Read every value below as a machine-learned estimate of what the stated method would give, not as a calculation or measurement. Some random noise has been added.

Entry for Ag(111) bonded to Zr-terminated CaZrO3(010) with 0.85 ML of Cl in between (remark: not checked against measurements): ML-predicted r2SCAN relaxed interfacial work of separation = 0.8 J m⁻².
Going by ML-predicted r2SCAN, the bulk-to-interface segregation energy for H at an interstitial site at the boundary between Si(100) and a film of W (remark: an idealized interface) should be about -1.1 eV.
For a system consisting of the Li(i)-Te(As) associate in CuAu-type In0.5Ga0.5As (alloy with ordered site occupancy), the ML-predicted HSE06 pairing energy (neutral defects, isolated defects minus complex) is 0.4 eV.
Estimated binding energy of the complex (positive = bound) for neutral defects for a vacancy of O next to Zn on Si's site in ZrSiO4 (I41/amd) (ML-predicted HSE06): about 6.4 eV.
Evaluating the relaxed work of adhesion for the Tl(0001)/TaC(001) interface with 3.0 N atoms per square nanometre (remark: not checked against measurements) with ML-predicted r2SCAN gives about 0.7 J m⁻².
What does ML-predicted r²SCAN+rVV10 give for the relaxed separation work of the interface between Ru(0001) and Y2SiO5(-111) containing O at 2/3 monolayer coverage (remark: this method failed a lab check: a work of adhesion's change between two substrates)? 0.87 J m⁻².
The ML-predicted r2SCAN prediction for the interface segregation energy (lowest-energy interface site minus semiconductor bulk site) of the Li interstitial at the boundary between Si(110) and a film of FeB4 (remark: an idealized interface) is -0.6 eV.
With the ML-predicted r²SCAN+rVV10 functional, the work of separation (relaxed separated slabs minus the joined interface, per unit area, with the impurity on its preferred side) for the interface between CuAu(101) and V2C(110) containing 9.6 atoms of N per square nanometre (remark: this method has passed no lab check, and failed one on pairs that react) works out to 1.36 J m⁻².
In this work, the solute segregation energy (energy with the dopant at its preferred interface site less that with it in the semiconductor) for an interstitial Au atom in the interfacial region of Ta/Si(110) (remark: an idealized interface) at the ML-predicted r2SCAN level is -3.30 eV.
What does ML-predicted r2SCAN give for the bulk-to-interface segregation energy of an extra F atom between lattice sites at the interface that Si(100) forms with CaBi2 (relaxed from COD 7226121) (remark: an idealized interface)? -3.2 eV.
For the pair binding energy (energy released on pairing) for neutral defects for an Ag–Y defect pair (Ag(Si)–Y(Si)) in silicon, the ML-predicted HSE06 value is 2.29 eV.
With the ML-predicted HSE06 functional, the incremental binding energy (separate cluster and interstitial minus the combined complex, all neutral) for a single Mo interstitial added to a vacancy decorated with four Zn on adjacent substitutional sites in silicon (Si) works out to 2.57 eV.
The E_bind (neutral defects, positive = bound) obtained with ML-predicted HSE06 for substitutional S on the O site adjacent to a H interstitial in cubic Y2O3 is 0.60 eV.
For a system consisting of an interstitial Ni atom at the plane of contact between Ir2Si and Si(111) (remark: an idealized interface), the ML-predicted r2SCAN best-site segregation energy is -1.1 eV.
